## sodium zirconium iodide Na<sub>2</sub>ZrI<sub>6</sub> (space group No. 148)
ML-r2SCAN+rVV10 results
effective hole mass: 1.26 m₀

## Tl2Ni3Se4 (space group Fmmm)
ML-r2SCAN results
effective hole mass: 1.30 m₀

## yttrium chromium tin oxide YCrSnO<sub>6</sub> (space group No. 163)
ML-r2SCAN+U results
effective hole mass: 3.7 m₀

## Li<sub>4</sub>Sr<sub>2</sub>KCs<sub>3</sub>Br<sub>12</sub> (space group No. 12)
ML-r2SCAN+rVV10 results
effective hole mass: 3.8 m₀

## thallium sodium ruthenium chloride Tl<sub>2</sub>NaRuCl<sub>6</sub> (space group No. 164)
ML-r2SCAN+rVV10 results
effective hole mass: 7.1 m₀

## Cd<sub>3</sub>PaLi<sub>3</sub>Te<sub>3</sub>Cl<sub>6</sub> (space group No. 4)
ML-r2SCAN+rVV10 results
effective hole mass: 5.4 m₀

## ThAlSbO<sub>6</sub> (space group No. 149)
ML-r2SCAN results
effective hole mass: 2.85 m₀

## Pt<sub>2</sub>PdCd<sub>3</sub>Cr<sub>9</sub>S<sub>19</sub> (space group No. 2)
ML-r2SCAN results
effective hole mass: 2.84 m₀

## Am<sub>3</sub>V<sub>3</sub>P<sub>2</sub>Au<sub>4</sub>O<sub>24</sub> (space group No. 46)
ML-r2SCAN+U results
effective hole mass: 10.9 m₀

## Zn3Fe2Si4O14 (space group C2/c)
ML-r2SCAN+U results
effective hole mass: 7.2 m₀

## K3AlO3 (space group C2/m)
ML-r2SCAN results
effective hole mass: 13.0 m₀

## ZnTl<sub>2</sub>B<sub>2</sub>O<sub>5</sub> (space group No. 15)
ML-r2SCAN results
effective hole mass: 2.88 m₀

## FeSc2AlO6 (space group P31m)
ML-r2SCAN+U results
effective hole mass: 4.6 m₀

## Hg<sub>3</sub>Sr<sub>5</sub>Ba<sub>10</sub>Te<sub>6</sub>S<sub>12</sub> (space group No. 156)
ML-r2SCAN+rVV10 results
effective hole mass: 0.97 m₀

## GeVO<sub>5</sub>P (space group No. 2)
ML-r2SCAN+U results
effective hole mass: 6.6 m₀

## C<sub>24</sub>H<sub>18</sub>F<sub>2</sub>I<sub>2</sub>Bi<sub>4</sub>O<sub>3</sub> (space group No. 5)
ML-r2SCAN+rVV10 results
effective hole mass: 4.7 m₀